Estimates from a network trained on simulations for materials that may not exist (not first-principles results).

formula & symmetry & case & theory & remark & result \\
\hline
cubic Y4C2TeSe & P-43m, cubic & - & ML-r2SCAN & - & plasma frequency ω_p 0.8 eV \\
triclinic YAB (YAl3(BO3)4) & P-1, triclinic & - & ML-r2SCAN & - & conduction-band effective mass 3 m0 \\
K3ScU2O9 & P-3m1 & - & ML-r2SCAN+rVV10 & - & bulk elastic modulus 131 GPa \\
orthorhombic Cs7Au5O2 & Immm, orthorhombic & - & ML-r2SCAN & - & shear elastic modulus 6 GPa \\
amorphous Si41Y28Ca20Sc11 oxide & - & - & ML-r2SCAN & a learned potential made the glass & form. energy -3.4 eV per atom \\
triclinic Ba4MnCdS6 & P1, triclinic & (10-1) facet & ML-r2SCAN & - & VBM depth below vacuum 3.8 eV \\
IrSi on β-Ga2O3(001) & - & - & ML-r2SCAN with HSE06 band edges & this method failed a lab check & n-type SBH 0.5 eV \\
Ge3Se2I2 & R-3m & - & ML-r2SCAN+rVV10 & - & predicted band gap 0.9 eV \\
hexagonal KAlTe2 & P63mc, hexagonal & - & ML-r2SCAN & - & optical dielectric constant calculated with r2SCAN 5.4 \\
tetragonal PbZr4O10 & P42/mnm, tetragonal & - & ML-HSE06 & - & predicted band gap 3.1 eV \\
W–Fe–B glass (50 at.% W, 33 at.% Fe and 17 at.% B) & - & - & ML-r2SCAN & a learned potential made the glass; the modulus is about 15% above a fully relaxed glass's & Young's modulus 216 GPa \\
GaSb/In0.3125Al0.6875As0.5Sb0.5 interface, pseudomorphic on InP(001) & - & - & ML-HSE06+SOC & this method failed a lab check & conduction-band offset (In0.3125Al0.6875As0.5Sb0.5 minus GaSb) 0.1 eV \\
orthorhombic ZnAsTe2 & Pnma, orthorhombic & temperature: 300 & ML-r2SCAN+rVV10 & - & directionally averaged lattice thermal conductivity κ_l at 300 K for a monoisotopic composition (Peierls–Boltzmann equation, r2SCAN) 1.2 W/mK \\
monoclinic Ca5OS4 & P21/c, monoclinic & oxygen-on-sulfur antisite defect (O_S), in the growth that favours it most & ML-r2SCAN with HSE06 band edges & further charges may be stable & midgap formation energy 0.9 eV \\
trigonal In2MoO6 & P3m1, trigonal & - & ML-r2SCAN & - & m_h 4 m0 \\
triclinic CsZr6CI14 & P1, triclinic & - & ML-r2SCAN+rVV10 & - & m_h 5 m0 \\
rhombohedral bismuth (Bi) & R-3m, rhombohedral & dilute Cr solute & ML-r2SCAN+rVV10 & - & enthalpy of solution from the pure element 1.6 eV \\
tetragonal Zr3Ti8S3 & P42nm, tetragonal & - & ML-r2SCAN & - & intrinsic resistivity at 300 K 101 micro-ohm cm \\
tetragonal CuHg2GaS4 & I-4, tetragonal & substitutional silicon impurity at the gallium site (Si_Ga) & ML-HSE06 & further charges may be stable & trap level E_t − E_v (+/0) 0.9 eV \\
ThTiMoO6 & P21 & - & ML-HSE06 & - & predicted band gap 1.6 eV \\
orthorhombic V6Ge5 & Ibam, orthorhombic & - & ML-r2SCAN & - & intrinsic resistivity at 300 K 194 micro-ohm cm \\
orthorhombic ZrGa2Si & Cmcm, orthorhombic & - & ML-r2SCAN & - & formation energy from the elements -0.4 eV per atom \\
tetragonal BaAc2ThGeS3 & P4/mmm, tetragonal & - & ML-r2SCAN & - & bulk elastic modulus 68 GPa \\
In0.25Ga0.75As/In0.25Al0.375Ga0.375As0.0625Sb0.9375 interface, pseudomorphic on In0.375Al0.625As(001) & - & - & ML-HSE06+SOC & this method failed a lab check & conduction-band offset (In0.25Al0.375Ga0.375As0.0625Sb0.9375 minus In0.25Ga0.75As) 0.7 eV \\
c-BN (110) covered by bcc Nb (110), lattice match 2 & - & - & ML-r2SCAN+rVV10 & this method failed a lab check & W_sep 2.9 J m⁻² \\
amorphous Si-Y-Ti-O-N (cation ratio Si:Y:Ti = 78:12:10, N/(N+O) = 0.33) & - & - & an ML model of a learned potential & - & mass density 3.0 g cm⁻³ \\
tetragonal copper carbodiimide (CuCN2) & I-42d, tetragonal & interstitial copper diffusion, ion charge: 2, path: the easiest & ML-HSE06 on a learned potential's paths & - & migration barrier 0.3 eV \\
ZrPd3 contact to GaN (0001) & - & - & ML-r2SCAN & - & specific interface energy γ_i 1.5 J m⁻² \\
hexagonal Ca42Zn10Cr3Au & P-62m, hexagonal & - & ML-r2SCAN & - & predicted band gap 0.0 eV \\
orthorhombic CuGaCl4 & Pna21, orthorhombic & at 300 K & ML-r2SCAN+rVV10 & - & monoisotopic lattice thermal conductivity 0.5 W/mK \\
hexagonal TiAlGe & P63/mmc, hexagonal & - & ML-r2SCAN & - & intrinsic resistivity at 300 K 26 micro-ohm cm \\
cubic BaSnO3 (100) covered by orthorhombic LaYO3 (100), lattice match 2 & - & - & ML-r2SCAN+rVV10 & this method failed a lab check & W_sep 2.0 J m⁻² \\